Machine-learning estimates, not calculations

crystal & space group & case & functional & remark & result \\
\hline
zinc-blende ZnS & - & one Ti atom in place of a host Zn atom in the first coordination shell of the Y_Zn substitutional defect & ML-HSE06 & - & charge-neutral pair binding energy 0.55 eV \\
monoclinic ZrO$_{2}$ & P2$_{1}$/c, no. 14 & complex of vanadium at an interstitial site and S replacing O & ML-HSE06 & - & E$_{bind}$ (E$_{F}$ = E$_{v}$ + E$_{g}$/2, positive if bound) 0.29 eV \\
diamond cubic Si & Fd-3m & interstitial Co next to interstitial Na & ML-HSE06 & - & stabilization energy of the pair in Co_i(+1) + Na_i(+1) → Co_i–Na_i(+2) -0.28 eV \\
wurtzite GaN & P63mc & F_N-Nb_Ga complex & ML-HSE06 & shallow levels aren't counted & +1/0 thermodynamic level (from VBM) 2.61 eV \\
zinc-blende BAs & - & Al on B's site next to Si on B's site & estimated HSE06 & - & equilibrium binding energy at the valence band's top -0.04 eV \\
monoclinic HfO2 & - & substitutional Sc on the Hf sublattice next to Ta replacing a Hf atom & ML-estimated HSE06 & - & binding energy associated with Sc_Hf(-1) + Ta_Hf(-1) → Sc_Hf–Ta_Hf(-2) -0.15 eV \\
anatase TiO2 & - & interstitial sodium beside an extra, interstitial chromium atom & ML-HSE06 & shallow levels aren't counted & +2/+1 level relative to the VBM 3.42 eV \\
bixbyite Y2O3 & - & F_O substitution next to interstitial Cu & surrogate HSE06 & shallow levels aren't counted & transition level above valence band (0/-2) 5.25 eV \\